Example 2.3. ZnTe1.8S0.2O6F2 has an ML-estimated band-gap energy of 4.24 eV.